Task: estimate the ML-DFT (r2SCAN) result for SnSbO3 (C2, monoclinic) (T = 300 K).
Answer: 50% quantile of the κL-weighted phonon frequency distribution 34.7 cm⁻¹

Q: What does ML-DFT (r2SCAN) give for YWB4 (Pbam, orthorhombic) (T = 300 K)?
A: The 50% quantile of the κL-weighted phonon frequency distribution is 94 cm⁻¹.